Estimates from a network trained on simulations for materials that may not exist:

According to ML-r2SCAN meta-GGA, Y3Au2Al7 (R-3m) has a 650 nm reflectance of 59.0 %. According to ML-r2SCAN meta-GGA, MgNi4S4 (P42/n) has a 650 nm reflectance of 48.5 %. According to ML-r²SCAN+rVV10, C8H4CuBa4NiS4 (P4_2/mmc) has a 650 nm reflectance of 16.0 %. At the ML-r2SCAN meta-GGA level, ReTi6N4 (I4/mmm) shows a 650 nm reflectance of 54.9 %. According to ML-r2SCAN meta-GGA, Ba2SrCu2 (Imm2) has a 650 nm reflectance of 60.9 %. At the ML-r2SCAN meta-GGA level, Ir3Ru4 (P6_3/m) shows a 650 nm reflectance of 65.4 %. At the ML-r2SCAN meta-GGA level, Co3Bi2 (Pnma) shows a 650 nm reflectance of 58.1 %. At the ML-r2SCAN meta-GGA level, Au2CuTi2 (C2/m) shows a 650 nm reflectance of 53.3 %. At the ML-r2SCAN meta-GGA level, CuHfP2 (P4/nmm) shows a 650 nm reflectance of 53.2 %. According to ML-r²SCAN+rVV10, PtSrBaSi (R3m) has a 650 nm reflectance of 57.5 %. At the ML-r2SCAN meta-GGA level, RhNi2Ti (P4/mmm) shows a 650 nm reflectance of 66.9 %. At the ML-r2SCAN meta-GGA level, Hf4AgY5 (P2_1/c) shows a 650 nm reflectance of 55.6 %. According to ML-r2SCAN meta-GGA, Au12Cu21Ba (Pm-3m) has a 650 nm reflectance of 68.6 %. At the ML-r2SCAN meta-GGA level, Ge8Al3Bi2 (C2/m) shows a 650 nm reflectance of 49.2 %. According to ML-r2SCAN meta-GGA, KFe4Sb12 (Im-3) has a 650 nm reflectance of 54.2 %. According to ML-r2SCAN meta-GGA, Nb2AuAl2 (I4/mcm) has a 650 nm reflectance of 51.9 %. At the ML-r2SCAN meta-GGA level, Pd3IrZn2Nb2Ta (P4/mmm) shows a 650 nm reflectance of 61.8 %. At the ML-r2SCAN meta-GGA level, Hg2EuP2 (Cm) shows a 650 nm reflectance of 35.2 %. According to ML-r2SCAN meta-GGA, Ca4In7As6 (Im-3m) has a 650 nm reflectance of 46.7 %. At the ML-r²SCAN+rVV10 level, Ba2InSnS5 (Cmc21) shows a 650 nm reflectance of 20.4 %. According to ML-r2SCAN meta-GGA, PdMnY (Imma) has a 650 nm reflectance of 55.3 %. According to ML-r²SCAN+rVV10, AuY2Sb4 (P-4m2) has a 650 nm reflectance of 49.5 %. According to ML-r2SCAN meta-GGA, Ni6In3Al6Er2Sm6 (P2_1/m) has a 650 nm reflectance of 54.0 %. At the ML-r2SCAN meta-GGA level, Pt2SbAs (P3m1) shows a 650 nm reflectance of 60.2 %.